Properties predicted by machine learning for real and hypothetical materials (not first-principles results):

We ran ML-r2SCAN+rVV10 on Cd3Te2BrCl (P2_13) and found that its heat of formation is -0.73 eV per atom.

We ran ML-HSE06 hybrid DFT on Rb2NaPdF6 (P-1) and found that its estimated band-gap energy is 2.88 eV.

When Hf(0001) deposited on NaF(110) is calculated with ML-r2SCAN+rVV10 with HSE06 band edges, the φBn is 1.72 eV.

We ran ML-r2SCAN+rVV10 with HSE06 band edges on the Td-WTe2–single-layer arsenene interface (remark: this method failed a lab check) and found that its φBn is 1.18 eV.

We ran ML-r2SCAN meta-GGA on a (001) slab of zinc chromium platinum oxide ZnCrPtO3 (P-1) and found that its r²SCAN ΔE_ads(H) is -0.58 eV.

When the cubic NiAl(110)/rhombohedral RbLaO2(0001) interface is calculated with ML-r2SCAN+rVV10 with HSE06 band edges (remark: this method failed a lab check), the φBn is 4.15 eV.

When NdPtAl intermetallic (Pnma) is calculated with ML-r2SCAN meta-GGA, the heat of formation is -1.14 eV per atom.

When the chromium titanium telluride CrTi3Te6 (R-3) is calculated with ML-r2SCAN meta-GGA, the modulus of rigidity (G) is 31.0 GPa.

We ran ML-r2SCAN meta-GGA on PbTa4S8 (F-43m) and found that its ωp is 1.68 eV.

When Nb_Ag in silver niobium sulfide Ag3NbS4 (P-43m) is calculated with ML-DD-RSH-CAM (remark: further charges may be stable), the trap level Et − Ev (0/+1) is 1.23 eV.

We ran ML-r2SCAN+rVV10 on the Rh(111)–single-layer TiS3 interface and found that its Wad (unrelaxed) is 2.44 J m-2.

When the barium yttrium sulfide Ba2Y2S5 (C2/m) is calculated with ML-r2SCAN+rVV10, the estimated band-gap energy is 2.14 eV.

When a (010) slab of Zn3Sn3Sb6O16 (P2_1/c) (from the bulk band edges) is calculated with ML-r2SCAN meta-GGA, the ionization potential (IP) is 5.70 eV.

When a (20-21) slab of BaZn5 intermetallic (P6/mmm) is calculated with ML-r2SCAN meta-GGA, the vacuum work function is 2.98 eV.

When CoSn2 deposited on In2AsP(001) is calculated with ML-r2SCAN with HSE06 band edges (remark: this method failed a lab check), the φBn is 0.00 eV.

When CaIrIn6 intermetallic (P4/mmm) is calculated with ML-r2SCAN meta-GGA, the compression modulus is 64 GPa.